Machine-learning estimates, not calculations

{"compound": "bixbyite indium sesquioxide", "space_group": "#206", "system": "Cd_In-V_In", "method": "ML-DFT-HSE06", "binding energy (positive if they attract) (Fermi level at the host's own trapped hole's level) [eV]": 0.94}